Estimates for ideal, clean interfaces

Crystal & Theory & Work of separation [J/m²] \\
\hline
VN(100) [Fm-3m] covered by TaN(10-10) [P-62m] & ML-r2SCAN+rVV10 & 3.62 \\